Estimated by a model fitted to DFT

1. Al3Sc(111) on a ZnTiO3(0001) substrate: ML-r2SCAN+rVV10 (remark: this method failed a lab check: a work of adhesion's change between two substrates) work of separation 1.28 J/m^2
2. Ti2AlN(0001)/SnF3(111): ML-r2SCAN+rVV10 (remark: this method failed a lab check: work of separation) work of separation 2.91 J/m^2
3. TiRe(100)/YbHg(110): ML-r2SCAN+rVV10 work of separation 3.04 J/m^2
4. Fm-3m SrF2(111) on Fm-3m Cs2PbCl6(111): ML-r2SCAN+rVV10 work of separation 0.33 J/m^2
5. Mn2Au(001)/Ba3P14(010): ML-r2SCAN+rVV10 (remark: this method failed a lab check: work of separation) work of separation 2.11 J/m^2
6. LaZn(110)/ScTaO4(110): ML-r2SCAN+rVV10 (remark: this method failed a lab check: work of separation) work of separation 1.94 J/m^2
7. Co2FeAl(100)/Cu3VSe4(100): ML-r2SCAN+rVV10 (remark: this method failed a lab check: work of separation) work of separation 1.7 J/m^2
8. Co(0001) on a ZrN(001) substrate: ML-r2SCAN+rVV10 (remark: this method has passed no lab check, and failed one on pairs that react) work of separation 2.91 J/m^2
9. hexagonal MoS2(0001)/GdScO3(110): ML-r2SCAN+rVV10 work of separation 0.48 J/m^2
10. P-6m2 WC(11-20) on I41/amd TiO2(101): ML-r2SCAN+rVV10 (remark: this method failed a lab check: work of separation) work of separation 2.22 J/m^2
11. Li2S(110)/SrF2(110): ML-r2SCAN+rVV10 work of separation 0.89 J/m^2
12. YB2(10-11)/Ti5Si4(001): ML-r2SCAN+rVV10 work of separation 3.74 J/m^2
13. Zr2Se(010)/Nb3Au(111): ML-r2SCAN+rVV10 work of separation 3.33 J/m^2
14. TmAu(110)/Ti9Se2(100): ML-r2SCAN+rVV10 work of separation 2.8 J/m^2
15. WC(10-10)/AgBr(110): ML-r2SCAN+rVV10 (remark: this method failed a lab check: work of separation) work of separation 1.02 J/m^2
16. Al(100)/Pt2Si3(10-10): ML-r2SCAN+rVV10 work of separation 1.8 J/m^2
17. cubic LaAlO3(110)/Sr2B2O5(100): ML-r2SCAN+rVV10 work of separation 1.22 J/m^2
18. Rh(111) on a Mo2C(110) substrate: ML-r2SCAN+rVV10 (remark: this method has passed no lab check, and failed one on pairs that react) work of separation 4.66 J/m^2
19. Hf5Si3(0001)/NiTe2(0001): ML-r2SCAN+rVV10 work of separation 2.52 J/m^2
20. Cu(100)/ZnAl2S4(100): ML-r2SCAN+rVV10 (remark: this method failed a lab check: work of separation) work of separation 1.39 J/m^2
21. ZrRh3(100)/RuSe2(100): ML-r2SCAN+rVV10 (remark: this method failed a lab check: work of separation) work of separation 2.63 J/m^2
22. Bi(0001) on a Ta-terminated Ta2N(10−11) substrate: ML-r2SCAN+rVV10 (remark: this method has passed no lab check, and failed one on pairs that react) work of separation 2.57 J/m^2
23. Mo(110) on a CeO2(111) substrate: ML-r2SCAN+rVV10 (remark: this method failed a lab check: a work of adhesion's change between two substrates) work of separation 2.63 J/m^2
24. Au(100)/V3Sb(111): ML-r2SCAN+rVV10 work of separation 3.32 J/m^2